Surrogate-model predictions for materials that may not exist (not simulated directly):

* Bi<sub>4</sub>Ni<sub>4</sub>Hf<sub>3</sub> [I-42m, No. 121], point defect V<sub>Bi</sub>: ML-r2SCAN+rVV10 with HSE06 band edges (remark: further charges may be stable) (0/+) CTL above the VBM 0.34 eV
* La2O2(SO4) [C2/c], N on O's site: ML-DFT-HSE06 (remark: further charges may be stable) (0/+) CTL above the VBM 1.16 eV
* Al<sub>7</sub>ScN<sub>8</sub> [Cm, No. 8], point defect N<sub>Al</sub>: ML-DFT-HSE06 (remark: further charges may be stable) (0/+) CTL above the VBM 2.07 eV
* YVO4 [I41/amd], Cl on O's site: ML-DFT-HSE06 (remark: further charges may be stable) (0/+) CTL above the VBM 2.99 eV
* AlSr<sub>2</sub>SbO<sub>6</sub> [I4/m, No. 87], point defect F<sub>O</sub>: ML-r2SCAN with HSE06 band edges (remark: further charges may be stable) (0/+) CTL above the VBM 3.89 eV
* ZnMgTe<sub>2</sub> [Cm, No. 8], point defect Al<sub>Mg</sub>: ML-DFT-HSE06 (remark: further charges may be stable) (0/+) CTL above the VBM 2.54 eV
* Ga<sub>2</sub>CaAs<sub>2</sub> [R-3m, No. 166], point defect Se<sub>As</sub>: ML-r2SCAN with HSE06 band edges (remark: further charges may be stable) (0/+) CTL above the VBM 0.38 eV
* PtCa<sub>2</sub>O<sub>4</sub> [Pnma, No. 62], vanadium-for-platinum substitution: ML-r2SCAN with HSE06 band edges (remark: further charges may be stable) (0/+) CTL above the VBM 1.65 eV
* Al2AsP [R3m], P on Al's site: ML-DFT-HSE06 (remark: further charges may be stable) (0/+) CTL above the VBM 1.43 eV
* CdRb<sub>3</sub>H<sub>5</sub> [I4/mcm, No. 140], point defect Sm<sub>Cd</sub>: ML-r2SCAN with HSE06 band edges (remark: further charges may be stable; 4f levels left out) (0/+) CTL above the VBM 2.47 eV
* ZnCdSe<sub>2</sub> [Cm, No. 8], point defect Se<sub>Cd</sub>: ML-DFT-HSE06 (remark: further charges may be stable) (0/+) CTL above the VBM 0.44 eV
* BeHg<sub>2</sub>S<sub>3</sub> [Cmc2<sub>1</sub>, No. 36], point defect S<sub>i</sub>: ML-DFT-HSE06 (remark: further charges may be stable) (0/+) CTL above the VBM 0.64 eV
* GaAgS<sub>2</sub> [I-42d, No. 122], point defect Ge<sub>Ga</sub>: ML-DD-RSH-CAM (remark: further charges may be stable) (0/+) CTL above the VBM 2.35 eV
* AlZnIrTi [F-43m, No. 216], vanadium-for-titanium substitution: ML-DFT-HSE06 (remark: further charges may be stable) (0/+) CTL above the VBM 0.02 eV
* Pt<sub>3</sub>Bi<sub>4</sub>O<sub>12</sub> [I-43d, No. 220], point defect O<sub>i</sub>: ML-r2SCAN with HSE06 band edges (remark: further charges may be stable) (0/+) CTL above the VBM 0.52 eV
* TiZrPb<sub>2</sub>O<sub>6</sub> [P4mm, No. 99], point defect Sc<sub>O</sub>: ML-r2SCAN with HSE06 band edges (remark: further charges may be stable) (0/+) CTL above the VBM 2.75 eV